{"compound": "MgIn₂SnSb₄", "space_group": "I4̄", "method": "ML-r2SCAN+rVV10", "magnetic moment [μB/atom]": 0.000}
{"compound": "Nb3Ru2Zn", "space_group": "P4/mmm", "method": "ML-DFT (r2SCAN)", "bare intraband plasma frequency ħω_p [eV]": 3.96}
{"compound": "Ba₃Ti₃O₈", "space_group": "P1̄", "system": "at 300 K", "method": "ML-r2SCAN+U", "lattice thermal conductivity along [001] [W/m-K]": 4.0}
{"compound": "In(101) bonded to SrF₂(110)", "method": "ML-r2SCAN+rVV10", "equilibrium interfacial distance d_0 [Å]": 2.86}
{"compound": "Ag₂Au₂Zn", "space_group": "C2/c", "method": "ML-DFT (r2SCAN)", "lowest principal unscreened plasma frequency [eV]": 6.96}
{"compound": "MgAg₂Hg", "space_group": "I4̄m2", "method": "ML-DFT (r2SCAN)", "bulk modulus under hydrostatic loading [GPa]": 78}
{"compound": "HfMo₇Se₁₆", "space_group": "Cm", "method": "ML-r2SCAN+D4", "density [g cm⁻³]": 6.88}
{"compound": "CuScO₂", "space_group": "R3̄m", "system": "C_O, in the growth that favours it most", "method": "ML-r2SCAN with HSE06 band edges", "remark": "further charges may be stable", "formation energy (charge -1, Fermi level at VBM) [eV]": 9.11}
{"compound": "cubic HfN(100)/cubic PtSn₂(111)", "method": "ML-r2SCAN+rVV10", "contact potential [eV]": -2.13}
{"compound": "Mg₂TiO₂(AlO₃)", "space_group": "Pbam", "method": "ML-r2SCAN+U shifted to the HSE06 gap", "birefringence at a wavelength of 589 nm": 0.111}
{"compound": "AgIn2Pt2(PtH)4", "space_group": "P-1", "method": "ML-r2SCAN+rVV10", "magnetic moment [μB/atom]": 0.000}
{"compound": "Ti₃Co₃Se₂O", "space_group": "Pnma", "method": "ML-DFT (r2SCAN)", "σ_abs/V for a small spherical nanoparticle in water at λ = 700–1350 nm [μm²/μm³]": 3.86}